Surrogate-model predictions

ML-predicted r2SCAN+rVV10 gives ScN(100) [Fm$\bar{3}$m] on RbDyO$_2$(0001) [R$\bar{3}$m] a work of separation per unit area of 0.27 J/m^2.
ML-predicted r2SCAN+rVV10 predicts that V$_3$Ge(110) [Pm$\bar{3}$n] on HoTl(111) [Pm$\bar{3}$m] has a work of separation per unit area of 3.24 J/m^2.
ML-predicted r2SCAN+rVV10 predicts that TaAs(103) [I4$_1$md] on Si(110) [Fd$\bar{3}$m] (remark: this method failed a lab check: work of separation) has a work of separation per unit area of 1.77 J/m^2.
ML-predicted r2SCAN+rVV10 predicts that Pm-3m SrMnO3(100) on I4/mmm Sr2ZnN2(001) has a work of separation per unit area of 3.46 J/m^2.
ML-predicted r2SCAN+rVV10 predicts that SnO$_2$(100) [P4$_2$/mnm] on CaPtO$_3$(010) [Cmcm] has a work of separation per unit area of 1.65 J/m^2.
ML-predicted r2SCAN+rVV10 gives ZrRu(111) [Pm$\bar{3}$m] on K$_2$Pt(111) [Fm$\bar{3}$m] (remark: this method failed a lab check: work of separation) a work of separation per unit area of 1.86 J/m^2.
ML-predicted r2SCAN+rVV10 gives Nb$_3$S$_4$(10$\bar{1}$0) [P6$_3$/m] on ZnO(10$\bar{1}$0) [P6$_3$mc] (remark: this method failed a lab check: work of separation) a work of separation per unit area of 1.33 J/m^2.
ML-predicted r2SCAN+rVV10 predicts that F-43m ZrCoBi(110) on P4/nmm BaZrN2(001) has a work of separation per unit area of 1.17 J/m^2.